Within ML-r2SCAN meta-GGA, SrNd6Zr2CrO17 (P6_3/mcm) (300 K) is found to have an isotopically pure lattice thermal conductivity of 2.11 W/m-K.

Within ML-r2SCAN meta-GGA, K5InO4 (Pbca) (temperature: 300) is found to have a r2SCAN-BTE orientationally averaged lattice thermal conductivity at 300 K in the isotopically pure limit of 0.99 W/m-K.

Within ML-r2SCAN meta-GGA, K2Sn2Se3 (I213) is found to have a r2SCAN-BTE orientationally averaged lattice thermal conductivity at 300 K in the isotopically pure limit of 0.42 W/m-K.

AcMgAgP2 (P3m1) (300 K) was studied in ML-r2SCAN meta-GGA, where its isotopically pure lattice thermal conductivity equals 2.14 W/m-K.

Within ML-r²SCAN+U+rVV10, Rb9Na3Ce3GdBr24 (C2/m) (at 300 K) is found to have an isotopically pure lattice thermal conductivity of 0.40 W/m-K.

Within ML-r²SCAN+rVV10, Li5MgZnAs3 (Cmce) is found to have a r2SCAN-BTE orientationally averaged lattice thermal conductivity at 300 K in the isotopically pure limit of 2.26 W/m-K.

SbO(OH) (Cmc21) (at 300 K) was studied in ML-r²SCAN+U+rVV10, where its isotopically pure lattice thermal conductivity equals 4.2 W/m-K.

Within ML-r²SCAN+rVV10, Rb2YAcS4 (R3c) (300 K) is found to have an isotopically pure lattice thermal conductivity of 2.49 W/m-K.

Within ML-r²SCAN+rVV10, NaLiSe (Pnma) (300 K) is found to have an isotopically pure lattice thermal conductivity of 3.5 W/m-K.

Within ML-r²SCAN+U, Pb3Cr2WO9 (C2) (at 300 K) is found to have an isotopically pure lattice thermal conductivity of 2.30 W/m-K.

Within ML-r2SCAN meta-GGA, Ba2RhNbO6 (P1) (300 K) is found to have an isotopically pure lattice thermal conductivity of 4.0 W/m-K.

Pr3NbO7 (C2221) (at 300 K) was studied in ML-r2SCAN meta-GGA, where its isotopically pure lattice thermal conductivity equals 2.41 W/m-K.

SrZnIrO5 (C2/c) was studied in ML-r²SCAN+rVV10, where its r2SCAN-BTE orientationally averaged lattice thermal conductivity at 300 K in the isotopically pure limit equals 3.8 W/m-K.

Na6(SO4)2IF (Fm-3m) (at 300 K) was studied in ML-r2SCAN meta-GGA, where its isotopically pure lattice thermal conductivity equals 1.12 W/m-K.

Within ML-r2SCAN meta-GGA, MgY2Se2S2 (C2) (300 K) is found to have an isotopically pure lattice thermal conductivity of 3.8 W/m-K.

Within ML-r²SCAN+rVV10, bismuth(III) oxyiodide (BiOI) (P4/nmm) (300 K) is found to have an isotopically pure lattice thermal conductivity of 2.69 W/m-K.